Surrogate-model predictions

Compound  Symmetry  Case  Method  Migration barrier [eV]
orthorhombic nickel monosilicide  Pnma, orthorhombic  Ni-vacancy-assisted migration of Ni-site Na, orthorhombic  ML-predicted DFT (r2SCAN)  2.65
cubic silver  Fm-3m, cubic  Ag-vacancy-assisted migration of Ag-site Nb, fcc  ML-predicted DFT (r2SCAN)  0.61
tetragonal titanium dioxide  I4₁/amd, tetragonal  interstitial Zn (Znᵢ) diffusion, anatase, 3+ charge state  ML-predicted hybrid DFT (HSE06)  1.05
tetragonal germania  P4₂/mnm, tetragonal  interstitial Mn (Mnᵢ) diffusion, rutile, 4+ charge state  ML-predicted hybrid DFT (HSE06)  1.36
rhombohedral lithium tantalate  R3c, rhombohedral  interstitial La (Laᵢ) diffusion, rhombohedral, 3+ charge state  surrogate hybrid DFT (HSE06)  2.96
cubic zinc selenide  F-43m, cubic  interstitial Zr (Zrᵢ) diffusion, zinc-blende, 4+ charge state  surrogate DFT (r2SCAN)  1.65
monoclinic hafnia  P2₁/c, monoclinic  interstitial Pd (Pdᵢ) diffusion, monoclinic, neutral charge state  ML-predicted hybrid DFT (HSE06)  2.32
cubic gallium arsenide  F-43m, cubic  interstitial W (Wᵢ) diffusion, zinc-blende, 2+ charge state  ML-estimated DFT (r2SCAN)  1.32
ZnS  F-43m  vanadium migration by the interstitial mechanism, zinc-blende, charge 0  surrogate DFT (r2SCAN)  1.11
cubic indium(III) oxide  Ia-3, cubic  interstitial Sr (Srᵢ) diffusion, bixbyite, 2+ charge state  estimated DFT (r2SCAN)  1.78
ZrO2  P21/c  C migration by the vacancy mechanism, monoclinic, on O's site, paired with a vacancy of O, charge -2  estimated DFT (r2SCAN)  2.98
rhombohedral LAO  R-3c, rhombohedral  interstitial Mn (Mnᵢ) diffusion, rhombohedral, 1+ charge state  ML-DFT (r2SCAN)  1.76